compound & space group & theory & valence spin splitting [meV] \\
\hline
cubic lithium rubidium aluminum fluoride (LiRb2AlF6) & Fm-3m & ML-r²SCAN + spin-orbit coupling & 0.00 \\
monoclinic strontium gadolinium rhenium nitride (SrGdReN4) & P2_1/m & ML-r²SCAN + spin-orbit coupling & 0.00 \\
tetragonal Rb2GeI2Cl2 & I4/mmm & ML-r²SCAN + spin-orbit coupling & 0.00 \\
monoclinic barium lanthanum indium telluride (Ba2LaInTe4) & P2/m & ML-r²SCAN + spin-orbit coupling & 0.00 \\
monoclinic Hf2MgN2Se2 & C2/m & ML-r²SCAN + spin-orbit coupling & 0.00 \\
monoclinic C13H13OP & Pc & ML-r²SCAN + spin-orbit coupling & 0.00 \\
Sr3SbAs & Pmmn & ML-r²SCAN + spin-orbit coupling & 0.00 \\
triclinic Ba3Dy2SnSe4S4 & P1 & ML-r²SCAN + spin-orbit coupling & 0.22 \\